Surrogate-model predictions

Calculations on the Be–Li complex (Be_B–Li_i) in hexagonal boron nitride with surrogate HSE yield a binding energy (positive if they attract) (Be_B(-1) + Li_i(+1) → Be_B–Li_i(0)) of 1.67 eV. Calculations on interstitial F next to interstitial Mn in wurtzite GaN (P63mc) with surrogate HSE yield a binding energy (positive if they attract) (between neutral defects) of 2.67 eV. Calculations on Sr on Si's site next to Ta on Si's site in HfSiO4 (I41/amd) with ML-HSE yield a binding energy (positive if they attract) (Sr_Si(-2) + Ta_Si(0) → Sr_Si–Ta_Si(-2)) of 0.26 eV. Calculations on the B–Se complex (B_Mo–Se_S) in 2H-molybdenum(IV) sulfide with surrogate HSE yield a binding energy (positive if they attract) (Fermi level at the valence band's top) of 0.21 eV.